Output of a DFT surrogate for known or invented materials (not simulated directly).

Compound & Symmetry & Method & B [GPa] \\
\hline
Y₂CoGe₂ (yttrium cobalt germanide) & C2/m & ML-r2SCAN & 92 \\
Ti₃AlO (titanium aluminum oxide) & Cmcm & ML-r2SCAN & 156 \\
CuTiWO₆ (copper titanium tungsten oxide) & P3m1 & ML-r2SCAN & 126 \\
ErCuMo₂O₈ (erbium copper molybdenum oxide) & P1̄ & ML-r2SCAN & 86 \\
Zr₂Ti₂Cu₄NiPd & R3̄m & ML-r2SCAN & 150 \\
Y₂RuGa₃Si₄ (yttrium ruthenium gallium silicide) & P4̄m2 & ML-r2SCAN & 107 \\
ThAl₇Zn₄Ge (thorium aluminum zinc germanide) & Pc & ML-r2SCAN & 83 \\
Ta-Nb-Mo compound Ta₆NbMo₅ & Cmmm & ML-r2SCAN & 229 \\
Ag2AlO(BO3) & P21 & ML-r2SCAN & 89 \\
SrLa₂YBi₂As₃O₃ & P3m1 & ML-r2SCAN & 63 \\
CsHfN2 & R3m & ML-r2SCAN & 79 \\
Zn-Ag-Al compound ZnAgAl₆ & P4/mmm & ML-r2SCAN & 92 \\
Pd-Ir-Bi compound Pd₂Ir₂Bi & Cmmm & ML-r²SCAN+rVV10 & 170 \\
Os-Pt-Ag compound OsPtAg & R3̄m & ML-r2SCAN & 215 \\
Al₁₁V₆O₂₆ (aluminum vanadium oxide) & P1̄ & ML-r2SCAN & 222 \\
Nb-Os-Cu compound Nb₆OsCu & Pm3̄ & ML-r2SCAN & 206 \\
CuSnVS4 & Imma & ML-r2SCAN & 85 \\
SbAs₂S₆ & R3 & ML-r²SCAN+rVV10 & 19 \\
Ba₂Ge₂ThSe₅ & C2/m & ML-r²SCAN+rVV10 & 41 \\
CaSc2TePbO8 & C2/c & ML-r2SCAN & 124 \\
La₂Al₂ZnGe (lanthanum aluminum zinc germanide) & R3̄m & ML-r2SCAN & 68 \\
Ba-Pd-Sn compound Ba₂Pd₂Sn & Immm & ML-r2SCAN & 49 \\
La-Ba-Ir-Ga compound LaBaIr₂Ga₂ & P3̄m1 & ML-r2SCAN & 73 \\
YAgGe2 & P4/mmm & ML-r2SCAN & 84 \\